Neural-network predictions for materials that may not exist (not simulated directly):

When Zr6Cu16Sn7(110) surface in Fm-3m, no. 225 is calculated with ML-RPBE, the RPBE E_ad(CO) is -2.0 eV. When a cubic SrF2(110)/trigonal La2O2S(01-11) heterostructure is calculated with ML-r2SCAN+rVV10 with HSE06 band edges, the VBO (SrF2 relative to La2O2S) is -4.1 eV. We ran ML-HSE06 on Ba2BeB6O12 in P-6m2 and found that its high-frequency dielectric constant is 2.6. We ran ML-r2SCAN on Mg5Te4O(100) surface in Immm, no. 71 and found that its IP is 5.1 eV. When NaBi3Te2I6(01-12) surface in R-3m, no. 166 is calculated with ML-r2SCAN+rVV10, the E_surf is 0.2 J/m2. We ran ML-r2SCAN+rVV10 on amorphous In–Zn–Si–Al–O (22 at.% In, 9.4 at.% Zn, 5.3 at.% Si, 4.1 at.% Al and 59.2 at.% O) (remark: a learned potential made the glass) and found that its ΔE_f is -2.1 eV/atom. We ran ML-r2SCAN+rVV10 on amorphous B43As40H11Zr6 at 2.928 g/cm³ (remark: a learned potential made the glass) and found that its ΔE_f is 0.2 eV/atom. We ran ML-r2SCAN+U+rVV10 on FeTiB2O6 in Immm, no. 71 and found that its compression modulus is 178 GPa. When amorphous GeSbS (atomic ratio Ge:Sb:S = 31:45:24) is calculated with ML-r2SCAN+rVV10 (remark: a learned potential made the glass), the E-modulus is 37 GPa. When TiAs2MoO10 in Pc, no. 7 is calculated with ML-HSE06, the predicted E_g is 3.7 eV. When RbCr3O6 in P-1, no. 2 is calculated with ML-HSEsol, the predicted E_g is 1.3 eV. When LaTa4O12 in Im-3m, no. 229 is calculated with ML-r2SCAN, the electron-phonon resistivity at 300 K is 56 μΩ cm. When C6H15CsF6Rb3P in P-1, no. 2 is calculated with ML-r2SCAN+rVV10, the conduction-band effective mass is 1.5 m₀. When MgPdAu6 in I4/mmm, no. 139 is calculated with ML-r2SCAN, the predicted E_g is 0.0 eV. When Li5Zr5Zn2Rh2O2 in I4mm, no. 107 is calculated with ML-r2SCAN, the formation energy from the elements is -1.0 eV/atom. When Te solute in Pt at 400 K is calculated with ML-r2SCAN, the ΔG_seg at grain boundaries is -0.8 eV. We ran ML-HSE06 + spin-orbit coupling on the junction between In0.6875Al0.0625Ga0.25As0.625P0.375 and InP, (110) orientation, at the in-plane lattice constant of GaAs (remark: this method failed a lab check) and found that its VBO (In0.6875Al0.0625Ga0.25As0.625P0.375 relative to InP) is 0.3 eV. We ran ML-r2SCAN on CaLaF2(F2) in Cm, no. 8 and found that its shear modulus is 34 GPa. We ran ML-r2SCAN+rVV10 with HSE06 band edges on K on Ba's site in BaMg2P2 in P-3m1 (in the growth that favours it most) (remark: further charges may be stable) and found that its E_form (E_F at midgap) is 0.1 eV. When YMnAl2 in Cmcm, no. 63 is calculated with ML-PBEsol, the electron-phonon resistivity at 300 K is 43 μΩ cm. We ran ML-r2SCAN on Lu2MgTaO5N in Pc, no. 7 and found that its formation energy from the elements is -3.1 eV/atom. When Cu2SiSe3 in Cmc21, no. 36 is calculated with ML-HSE06, the predicted E_g is 1.6 eV. We ran ML-r2SCAN+rVV10 on amorphous C53Si39H8 at 2.538 g/cm³ (remark: a learned potential made the glass) and found that its E-modulus is 240 GPa. When Ba14Bi3Sb in P-1, no. 2 is calculated with ML-r2SCAN, the predicted E_g is 0.0 eV. When Zn0.4375Mg0.5625S0.875Se0.125/Cd0.1875Mg0.8125S on ZnSe(001) is calculated with ML-HSE06 + spin-orbit coupling (remark: this method failed a lab check), the CBO (Cd0.1875Mg0.8125S relative to Zn0.4375Mg0.5625S0.875Se0.125) is -0.1 eV. We ran ML-r2SCAN+rVV10 with HSE06 band edges on I41/a CaMoO4(001) on R3c BiFeO3(11-20) and found that its VBO (CaMoO4 relative to BiFeO3) is -1.5 eV. When TaRh6In5(20-1) surface in P2/m, no. 10 is calculated with ML-r2SCAN, the work function is 4.6 eV. When the LaIr5/N-terminated diamond(001) interface is calculated with ML-r2SCAN with HSE06 band edges (remark: this method failed a lab check), the n-type Schottky barrier is 3.4 eV. We ran ML-HSE06, on the structure from r2SCAN on BiMgAlTe4 in P4/nnc and found that its optical dielectric constant ε_∞ calculated with HSE06 is 10. When the (100) surface of Ta3W2Sb in P4/nmm is calculated with ML-r2SCAN+rVV10, the E_surf is 2.4 J/m2. We ran ML-r2SCAN and r2SCAN+rVV10 on Ca2AsCl in R-3m, no. 166 and found that its high-frequency dielectric constant is 5.2. We ran an ML model of a dielectric-dependent hybrid + spin-orbit coupling on the junction between BaSnO3 and Ca0.5Pb0.5Hf0.75Ti0.25O3, (001) orientation, at the in-plane lattice constant of Ca0.5Pb0.5Hf0.25Sn0.75O3 (remark: this method failed a lab check) and found that its CBO (Ca0.5Pb0.5Hf0.75Ti0.25O3 relative to BaSnO3) is 1.6 eV.